Task: estimate the ML-r2SCAN+rVV10 with HSE06 band edges result for HfGeO4 (103) (I4_1/a) on MgAl2O4 (100) (Fd-3m).
Answer: valence offset (film less substrate) 0.39 eV

Task: estimate the ML-r2SCAN+rVV10 with HSE06 band edges result for SrHCl (001) (P4/nmm) on BaHBr (001) (P4/nmm).
Answer: valence offset (film less substrate) -0.67 eV

Task: estimate the ML-r2SCAN+rVV10 with HSE06 band edges result for R-3m Sb2Te2Se(0001) on R-3m GaGeTe(0001).
Answer: valence offset (film less substrate) -0.03 eV

Q: What does ML-r2SCAN+rVV10 with HSE06 band edges give for P63/mmc MoTe2(0001) on C2/m Al2O3(100)?
A: The valence offset (film less substrate) is 2.80 eV.

Q: What does ML-r2SCAN+rVV10 with HSE06 band edges give for Sr2Si (100) (Pnma) on ZnS (110) (F-43m)?
A: The valence offset (film less substrate) is 1.84 eV.

Task: estimate the ML-r2SCAN+rVV10 with HSE06 band edges result for Cs2HgO2 (001) (I4/mmm) on ZrO2 (110) (Fm-3m).
Answer: valence offset (film less substrate) 0.64 eV

Q: What does ML-r2SCAN+rVV10 with HSE06 band edges give for YN (100) (Fm-3m) on KPrS2 (0001) (R-3m), fit 3 (remark: 4f levels left out)?
A: The valence offset (film less substrate) is -0.11 eV.

Q: What does ML-r2SCAN+rVV10 with HSE06 band edges give for ScAl3C3 (0001) (P6_3/mmc) on CaPdF6 (01-12) (R-3)?
A: The valence offset (film less substrate) is 3.30 eV.

Q: What does ML-r2SCAN+rVV10 with HSE06 band edges give for Al2O3 (01-12) (R-3c) on BaAgP (0001) (P6_3/mmc)?
A: The valence offset (film less substrate) is -6.04 eV.

Q: What does ML-r2SCAN+rVV10 with HSE06 band edges give for BaSe (100) (Fm-3m) on BaHCl (001) (P4/nmm)?
A: The valence offset (film less substrate) is 1.11 eV.

Q: What does ML-r2SCAN+rVV10 with HSE06 band edges give for Sc2O3 (100) (Ia-3) on BaSe (100) (Fm-3m)?
A: The valence offset (film less substrate) is -2.14 eV.

Q: What does ML-r2SCAN+rVV10 with HSE06 band edges give for K2SiF6 (110) (Fm-3m) on ScPtSb (110) (F-43m)?
A: The valence offset (film less substrate) is -7.25 eV.

Task: estimate the ML-r2SCAN+rVV10 with HSE06 band edges result for SrCl2 (111) (Fm-3m) on BiVO4 (010) (C2/c).
Answer: valence offset (film less substrate) -0.21 eV

Q: What does ML-r2SCAN+rVV10 with HSE06 band edges give for Ba2PbO4 (001) (I4/mmm) on Ag2SO4 (011) (Fddd)?
A: The valence offset (film less substrate) is 0.05 eV.

Task: estimate the ML-r2SCAN+rVV10 with HSE06 band edges result for Fm-3m LiBr(100) on P4/nmm BiOF(001).
Answer: valence offset (film less substrate) 1.33 eV

Q: What does ML-r2SCAN+rVV10 with HSE06 band edges give for Pmn21 Cu2MgSiS4(010) on P-3m1 SrZn2P2(0001)?
A: The valence offset (film less substrate) is -0.99 eV.